Estimates for ideal, clean interfaces

Compound; Functional; Remark; Work of separation [J/m²]
I4/mcm Ta2Ni(110) on Ibam SiSe2(010); estimated r2SCAN+rVV10; this method failed a lab check: work of separation; 2.55
NiAl(110)/ζ-Fe2N-type W2C(101) interface; estimated r2SCAN+rVV10; this method has passed no lab check, and failed one on pairs that react; 3.16
L21 Co2FeAl(110)/δ-NbN(100) junction; estimated r2SCAN+rVV10; -; 2.7
cubic ZrRu(100)/antifluorite Na2O(110) junction; estimated r2SCAN+rVV10; this method failed a lab check: work of separation; 1.97
β-Mo2N(100)/cubic PbSe(111) junction; estimated r2SCAN+rVV10; this method failed a lab check: work of separation; 1
monoclinic V2O5(001)/cubic Rb2SnCl6(111) junction; estimated r2SCAN+rVV10; -; 0.21
trigonal CaMg2As2(0001)/PbFCl-type BaHCl(001) junction; estimated r2SCAN+rVV10; -; 0.29
hexagonal AlB2(0001)/hexagonal Cd(0001) junction; estimated r2SCAN+rVV10; -; 1.14
P63/mcm Zr5Al3C(10-10) on P-4m2 AlInP2(112) [zincblende (110)]; estimated r2SCAN+rVV10; this method failed a lab check: work of separation; 2.14
Fm-3m NbN(100) on P4/nmm SrHBr(001); estimated r2SCAN+rVV10; this method failed a lab check: work of separation; 0.52
Zn(0001)/Al-ended γ-LiAlO2-type LiAlO2(101) interface; estimated r2SCAN+rVV10; this method failed a lab check: a work of adhesion's change between two substrates; 0.79
trigonal Zr5Te6(10-11)/β-PbF2(110) junction; estimated r2SCAN+rVV10; this method failed a lab check: work of separation; 0.63
I4/mcm Ta2Ni(110) on R-3 BiI3(0001); estimated r2SCAN+rVV10; this method failed a lab check: work of separation; 1.54
bcc Na(111)/hexagonal Ti(0001) junction; estimated r2SCAN+rVV10; -; 1.24
P63/mmc Ti2AlC(0001) on P63/mmc Cd(10-10); estimated r2SCAN+rVV10; -; 3.27
orthorhombic CaAg(111)/tetragonal PdHg(101) junction; estimated r2SCAN+rVV10; -; 1.85